# Predictions of a model fitted to DFT for possibly hypothetical materials (not calculations)

intermetallic Pr4Ca3 [I-43d]
functional: ML-r²SCAN+rVV10
Poisson coefficient: 0.27

a-Ge16Sb6P18Te60 (at.%)
functional: ML-r²SCAN+rVV10
remark: a learned potential made the glass
mean nearest-neighbour bond distance: 2.64 Å

tantalum iron carbide TaFeC2 [I41/amd]
functional: ML-r²SCAN
lowest energy among non-FM spin configurations, referenced to FM: -30 meV per magnetic atom

magnesium molybdenum nitride Mg3MoN4 [Pmn21]
functional: ML-r²SCAN
longitudinal e_max: 1.3 C/m2